Estimates, from a fitted model

# ML-estimated room-temperature thermal conductivity [W m⁻¹ K⁻¹]
Cu3SnP7 | 3.26
TiCoPb | 6.1
CaFPbBiSe3 | 0.73
CuTiAs2 | 9.7
Si3Pt (Im-3) | 16.2
TbCd3Sn3P7 | 2.37
CuCr0.61Si1.39S4 (Fd-3m) | 1.33
VGeS (P4/nmm) | 5.6
K2AgRhF6 | 1.01
CrSnSe3 | 1.64
K9DySb4S15 | 0.75
TaTiSb | 10.5
K2SeO2 | 1.53
GeTe5 | 3.38
AgCd2GaO4 | 4.05
GeSn6O8 | 2.10
KY0.26Lu0.74H4 (I41/a) | 2.75
CeOs4In12 | 4.82